Estimated by a model fitted to DFT

surrogate r²SCAN+rVV10 gives the rhombohedral Y2C(0001)/trigonal Ta2C(10-10) interface a work of separation of 4 J m-2.
surrogate r²SCAN+rVV10 predicts that the orthorhombic YSi(010)/orthorhombic LaAsTe(001) interface (remark: this method failed a lab check: work of separation) has a work of separation of 1.4 J m-2.
surrogate r²SCAN+rVV10 gives P63/mmc TaS2(0001) on Fm-3m Ag(100) a work of separation of 1.4 J m-2.
surrogate r²SCAN+rVV10 predicts that Im-3m Nb(110) on Pm-3m Ba3SnO(110) has a work of separation of 1.2 J m-2.